Estimates for ideal, clean interfaces

niobium digermanide (0001) grown on hafnium disulfide (0001) by surrogate r2SCAN+rVV10 (remark: this method failed a lab check: work of separation) -> work of separation 0.8 J/m2
Ca-terminated orthorhombic perovskite-type calcium zirconate (010) covered by gold(001) by surrogate r2SCAN+rVV10 (remark: this method failed a lab check: a work of adhesion's change between two substrates) -> work of separation 1 J/m2
Nb<sub>4</sub>O<sub>5</sub>(101) grown on CuAu(110) by surrogate r2SCAN+rVV10 -> work of separation 2.2 J/m2
CaO<sub>2</sub>H<sub>2</sub>(0001) grown on lanthanum oxytelluride (101) by surrogate r2SCAN+rVV10 -> work of separation 0.7 J/m2
niobium-tin(110) grown on gadolinium stannate (110) by surrogate r2SCAN+rVV10 (remark: this method failed a lab check: work of separation) -> work of separation 2.8 J/m2
dihafnium silicide (001) grown on hexagonal niobium nitride (10-10) by surrogate r2SCAN+rVV10 -> work of separation 4.4 J/m2
dirhodium phosphide (111) grown on indium(110) by surrogate r2SCAN+rVV10 -> work of separation 2.2 J/m2
Ta<sub>3</sub>Al<sub>2</sub>C(100) grown on Mo<sub>3</sub>Ge(100) by surrogate r2SCAN+rVV10 -> work of separation 5 J/m2
zirconium diboride (0001) grown on lithium antimonide (100) by surrogate r2SCAN+rVV10 (remark: this method failed a lab check: work of separation) -> work of separation 1.8 J/m2
Cr<sub>5</sub>B<sub>3</sub>(101) grown on K<sub>2</sub>HgO<sub>2</sub>(001) by surrogate r2SCAN+rVV10 (remark: this method failed a lab check: work of separation) -> work of separation 0.7 J/m2
SmRh(100) grown on V<sub>3</sub>B<sub>4</sub>(001) by surrogate r2SCAN+rVV10 -> work of separation 4.8 J/m2
cobalt disilicide (110) grown on calcium titanate (010) by surrogate r2SCAN+rVV10 (remark: this method failed a lab check: work of separation) -> work of separation 1.3 J/m2
C2/m Lu2Si2O7(110) on P4mm BaTiO3(100) by surrogate r2SCAN+rVV10 -> work of separation 1.5 J/m2
P6322 BaAl2O4(0001) on R3m ZrCl2(0001) by surrogate r2SCAN+rVV10 -> work of separation 0.2 J/m2
LaCu<sub>2</sub>(10-11) grown on hafnium dihydride (112) by surrogate r2SCAN+rVV10 -> work of separation 2 J/m2
Pm(0001) grown on beryllium(0001) by surrogate r2SCAN+rVV10 -> work of separation 2.7 J/m2
C2 Ni5Ge3(100) on Fm-3m LaTe(100) by surrogate r2SCAN+rVV10 -> work of separation 2.4 J/m2
Pnma IrGe(001) on P63mc ZnO(11-20) by surrogate r2SCAN+rVV10 (remark: this method failed a lab check: work of separation) -> work of separation 1.7 J/m2
Hf<sub>2</sub>Te(001) grown on titanium monosilicide (110) by surrogate r2SCAN+rVV10 -> work of separation 1.5 J/m2
P42/mnm TaO2(100) on R-3 CaPdF6(01-12) by surrogate r2SCAN+rVV10 (remark: this method failed a lab check: work of separation) -> work of separation 3.5 J/m2
I-42d CdSnAs2(100) on I-42m Cu2CdSnTe4(001) by surrogate r2SCAN+rVV10 -> work of separation 0.5 J/m2
nickel monosilicide (001) grown on scandium monogermanide (111) by surrogate r2SCAN+rVV10 -> work of separation 2.5 J/m2
aluminum antimonide (100) grown on copper aluminum disulfide (110) by surrogate r2SCAN+rVV10 -> work of separation 0.8 J/m2
I41/amd MoB(001) on R-3m KNdS2(10-11) by surrogate r2SCAN+rVV10 (remark: this method failed a lab check: work of separation) -> work of separation 0.9 J/m2